Estimated by a model fitted to DFT

- fcc Al(111) with a C15 YNi₂(110) overlayer: surrogate r²SCAN+rVV10 work of separation 3.65 J/m2
- interface between Au(111) and YF₃(001): surrogate r²SCAN+rVV10 (remark: this method failed a lab check: a work of adhesion's change between two substrates) work of separation 0.51 J/m2
- cubic Cs₂PtCl₆(110) with a tetragonal InBi(001) overlayer: surrogate r²SCAN+rVV10 (remark: this method failed a lab check: work of separation) work of separation 0.24 J/m2
- cubic LuS(100) with a cubic HoTl(100) overlayer: surrogate r²SCAN+rVV10 work of separation 2.04 J/m2
- tetragonal Ni₃P(100) with a cubic FeRh(100) overlayer: surrogate r²SCAN+rVV10 work of separation 4.53 J/m2
- orthorhombic HfSi(001) with an orthorhombic Nb₃B₄(001) overlayer: surrogate r²SCAN+rVV10 work of separation 3.74 J/m2
- interface between Li(110) and OsB₂(110): surrogate r²SCAN+rVV10 (remark: this method has passed no lab check, and failed one on pairs that react) work of separation 2.7 J/m2
- M'-GdTaO₄(001) with a trigonal GeO₂(101̄0) overlayer: surrogate r²SCAN+rVV10 work of separation 2.5 J/m2
- Al3Sc(111) on HfN(110) (rock salt structure): surrogate r²SCAN+rVV10 (remark: this method has passed no lab check, and failed one on pairs that react) work of separation 3.11 J/m2
- Fm-3m Ag(111) on P63/mmc CuAlO2(11-20): surrogate r²SCAN+rVV10 (remark: this method failed a lab check: work of separation) work of separation 1.04 J/m2
- 1T-PdTe₂(0001) with an orthorhombic RuB₂(110) overlayer: surrogate r²SCAN+rVV10 work of separation 1.45 J/m2
- cubic NaF(100) with a tetragonal ZrAl₃(001) overlayer: surrogate r²SCAN+rVV10 (remark: this method failed a lab check: work of separation) work of separation 0.36 J/m2
- Pm-3m BaMoO3(111) on Pm-3m CuAu3(111): surrogate r²SCAN+rVV10 work of separation 2.79 J/m2
- cubic TaN(100) with a fcc Pt(111) overlayer: surrogate r²SCAN+rVV10 work of separation 4.25 J/m2
- Cmcm BaPdS2(110) on P63/m Si3N4(11-20): surrogate r²SCAN+rVV10 work of separation 1.3 J/m2
- chalcopyrite-type CuPN₂(100) with a hexagonal PbI₂(0001) [4H polytype] overlayer: surrogate r²SCAN+rVV10 work of separation 0.51 J/m2
- hexagonal NbAu₂(101̄1) with a rock-salt HoS(100) overlayer: surrogate r²SCAN+rVV10 work of separation 2.04 J/m2
- cubic Ca(110) with a hexagonal Hf(0001) overlayer: surrogate r²SCAN+rVV10 work of separation 1.74 J/m2
- interface between Ce(001) and CaWO₄(112): surrogate r²SCAN+rVV10 (remark: this method failed a lab check: a work of adhesion's change between two substrates) work of separation 1.5 J/m2
- trigonal MgI₂(011̄1) with a rock-salt InTe(110) overlayer: surrogate r²SCAN+rVV10 (remark: this method failed a lab check: work of separation) work of separation 0.25 J/m2
- L12 VRh₃(110) with a rhombohedral Bi₄Se₃(0001) overlayer: surrogate r²SCAN+rVV10 work of separation 2.56 J/m2
- Fm-3m YSb(100) on I41/a HfGeO4(001): surrogate r²SCAN+rVV10 (remark: this method failed a lab check: work of separation) work of separation 0.78 J/m2
- orthorhombic GeAsSe(001) with a tetragonal Nb₅Ge₃(211) overlayer: surrogate r²SCAN+rVV10 (remark: this method failed a lab check: work of separation) work of separation 1.76 J/m2
- tetragonal BaTe₂(101) with a cubic LaZn(100) overlayer: surrogate r²SCAN+rVV10 (remark: this method failed a lab check: work of separation) work of separation 2.45 J/m2
- hexagonal CdSe(0001)A with a B2 YAg(111) overlayer: surrogate r²SCAN+rVV10 (remark: this method failed a lab check: work of separation) work of separation 2.15 J/m2
- orthorhombic RuB₂(100) with a hexagonal Ni₃N(112̄1) overlayer: surrogate r²SCAN+rVV10 work of separation 4.09 J/m2
- TiO₂(110) (P4₂/mnm) with a TaN(101̄1) (P6̄2m) overlayer: surrogate r²SCAN+rVV10 (remark: this method failed a lab check: work of separation) work of separation 1.67 J/m2
- hexagonal SrAg₅(101̄0) with a cubic ZrN(100) overlayer: surrogate r²SCAN+rVV10 work of separation 1.51 J/m2
- orthorhombic ZrGe₂(010) with an orthorhombic Zr₂Se(100) overlayer: surrogate r²SCAN+rVV10 work of separation 2.43 J/m2
- rhombohedral Ni₃Se₂(101̄1) with a cubic V₃Ge(100) overlayer: surrogate r²SCAN+rVV10 work of separation 2.66 J/m2
- CrB-type NiB(110) with a tetragonal TiAlN₂(001) [rock salt (100)] overlayer: surrogate r²SCAN+rVV10 work of separation 3.12 J/m2
- Immm Sr2PdO3(001) on F-43m AlP(110): surrogate r²SCAN+rVV10 work of separation 1.01 J/m2